Learned estimates of DFT results for real and hypothetical materials (not calculations):

Task: estimate the ML-r2SCAN+rVV10 result for F-43m ZnTe(111)B on F-43m ZnSe(111)B, fit 3 (remark: this method failed a lab check).
Answer: work of separation 1.51 J/m2

Task: estimate the ML-r2SCAN+rVV10 result for an orthorhombic GeS(100)/cubic MgS(100) stack (remark: this method failed a lab check).
Answer: work of separation 0.37 J/m2